Machine-learning estimates for known or invented materials (not calculations):

Compound & Symmetry & Case & Functional & Remark & Result \\
\hline
amorphous Te₄₉Ga₁₇Se₃₄ & - & - & ML-r2SCAN+rVV10 & a learned potential made the glass & density 5.2 g/cm³ \\
lanthanum palladium gold nitride La₅₇Pd₁₄AuN₈ & #160 & - & ML-r2SCAN & - & shear modulus 15 GPa \\
LaScO₃–CaSnO₃ heterointerface on a (001) BaTiO₃ substrate & - & - & an ML model of a dielectric-dependent hybrid+SOC & this method failed a lab check & electron barrier from the first layer into the second -2.2 eV \\
gold germanide Au₃Ge & #223 & diffusion of interstitial gold, path: the easiest & ML-r2SCAN on a learned potential's paths & - & migration barrier 0.1 eV \\
monolayer BiOCl on Au(100) & - & - & ML-r2SCAN+rVV10 with HSE06 band edges & this method failed a lab check & electron barrier 0.0 eV \\
uranium nickel silicide UNi₂Si₂ & #139 & U–Ni exchange defect, charge: 0 & ML-r2SCAN & - & energy to exchange two nearby atoms 4.1 eV \\
MoN on 6H-SiC(0001) & - & - & ML-r2SCAN & - & interface energy -2.7 J/m² \\
Cs₂Li₂SiO₄ & #2 & - & ML-HSE06 & - & estimated band gap 5.6 eV \\
amorphous As12S88 & - & - & ML-r2SCAN+rVV10 & a learned potential made the glass & density 2.3 g/cm³ \\
fcc Cu(111)/trigonal GaPO₄(10-10) Schottky contact, fit 2 & - & - & ML-r2SCAN+rVV10 with HSE06 band edges & this method failed a lab check & electron barrier 0.9 eV \\
crystalline WZrN₂/HfO₂ & - & - & ML-r2SCAN & a learned potential made the glass; this method failed a lab check & effective work function 4.4 eV \\
Cs3PbSr2F9 & P-3m1 & - & ML-r2SCAN & - & mean electron mass 1.2 electron masses \\